Machine-learning estimates, not calculations

TiAl3(001) on a LuRh2(100) substrate
functional: ML-estimated r²SCAN+rVV10
interface separation energy: 4.4 J/m^2

P63/mmc Zr(0001) on P63/mmc ScTe(10-11)
functional: ML-estimated r²SCAN+rVV10
interface separation energy: 2.4 J/m^2

Cu(111) on a ScGe(001) substrate
functional: ML-estimated r²SCAN+rVV10
interface separation energy: 2.4 J/m^2

Ru(0001) on a MgAu(110) substrate
functional: ML-estimated r²SCAN+rVV10
interface separation energy: 3 J/m^2

PrMg(100) on an InS(010) substrate
functional: ML-estimated r²SCAN+rVV10
remark: this method failed a lab check: work of separation
interface separation energy: 2.9 J/m^2

CoPt(101) on an Er(0001) substrate
functional: ML-estimated r²SCAN+rVV10
interface separation energy: 4.2 J/m^2

TiGa3(001) on a TaTe2(20-1) substrate
functional: ML-estimated r²SCAN+rVV10
interface separation energy: 1.2 J/m^2

P63/mmc VP(10-10) on Fm-3m Pt(100)
functional: ML-estimated r²SCAN+rVV10
interface separation energy: 4.2 J/m^2

P42/mnm MoO2(001) on Pnma LaBO3(101)
functional: ML-estimated r²SCAN+rVV10
remark: this method failed a lab check: work of separation
interface separation energy: 1.5 J/m^2

Fm-3m MgO(100) on P-3m1 Ge2As2Te5(0001)
functional: ML-estimated r²SCAN+rVV10
interface separation energy: 0.3 J/m^2

LaPd3(111) on a RuAl(100) substrate
functional: ML-estimated r²SCAN+rVV10
interface separation energy: 3.5 J/m^2

V(110) on an AgAlO2(10-10) substrate
functional: ML-estimated r²SCAN+rVV10
remark: this method failed a lab check: work of separation
interface separation energy: 3.6 J/m^2

FePt(001) on a HfGeTe4(010) substrate
functional: ML-estimated r²SCAN+rVV10
remark: this method failed a lab check: work of separation
interface separation energy: 2.2 J/m^2

ScAl3(100) on a ZnGeAs2(100) substrate
functional: ML-estimated r²SCAN+rVV10
remark: this method failed a lab check: work of separation
interface separation energy: 1.8 J/m^2

Cmcm NiB(010) on Fd-3m Pd13Te3(100)
functional: ML-estimated r²SCAN+rVV10
interface separation energy: 3.2 J/m^2

ScSb(100) on a GaP(100) substrate
functional: ML-estimated r²SCAN+rVV10
remark: this method failed a lab check: work of separation
interface separation energy: 0.7 J/m^2

BaSnO3(100) on an AgGaSe2(101) substrate
functional: ML-estimated r²SCAN+rVV10
interface separation energy: 0.7 J/m^2

monoclinic BiVO4(010) on a SiO2(001) [P41212] substrate
functional: ML-estimated r²SCAN+rVV10
interface separation energy: 2.4 J/m^2

Ga2AsP(112) [zincblende (110)] on an AlGaAs2(112) [zincblende (110)] substrate
functional: ML-estimated r²SCAN+rVV10
interface separation energy: 1.9 J/m^2

interface between Ag(001) and CeO2(110)
functional: ML-estimated r²SCAN+rVV10
remark: this method failed a lab check: a work of adhesion's change between two substrates
work of interfacial separation per unit area: 0.9 J/m^2

I41md NbP(103) on Fm-3m ZrB12(110)
functional: ML-estimated r²SCAN+rVV10
interface separation energy: 2.7 J/m^2

tetragonal HfO2(001) on a PtP2(100) substrate
functional: ML-estimated r²SCAN+rVV10
interface separation energy: 1.2 J/m^2

interface between La(111) and Nb-terminated NbB2(0001)
functional: ML-estimated r²SCAN+rVV10
remark: this method has passed no lab check, and failed one on pairs that react
work of interfacial separation per unit area: 3.1 J/m^2

BaAg5(10-10) on a ScPt(110) substrate
functional: ML-estimated r²SCAN+rVV10
interface separation energy: 1.8 J/m^2